Neural-network predictions.

## SrMg9Pd2 (I41/amd)
ML-r²SCAN results
ħω_p,min: 3.42 eV

## Mn4Ni2Pd18Pt3 (P21/m)
ML-r²SCAN results
ħω_p,min: 3.29 eV

## LaPt2Rh (P4/mmm)
ML-r²SCAN results
ħω_p,min: 4.98 eV

## SrLa2Sn9 (P4/mmm)
ML-r²SCAN results
ħω_p,min: 5.97 eV

## Ta2SiC (P63/mmc)
ML-r²SCAN results
ħω_p,min: 4.20 eV

## LiYbZn (Pnma)
ML-r²SCAN results
ħω_p,min: 2.65 eV

## CuIr5Mg6 (Immm)
ML-r²SCAN results
ħω_p,min: 4.81 eV

## Co3Ni3Sn4As2 (Cmcm)
ML-r²SCAN results
ħω_p,min: 2.42 eV

## LaMg2Pd2Sn2 (R-3m)
ML-r²SCAN results
ħω_p,min: 3.62 eV

## PrMg2BPd6 (I4/mcm)
ML-r²SCAN results
ħω_p,min: 3.52 eV

## TiRuMgSi2 (I-4m2)
ML-r²SCAN results
ħω_p,min: 2.49 eV

## ZrPtV2 (P4/mmm)
ML-r²SCAN results
ħω_p,min: 2.88 eV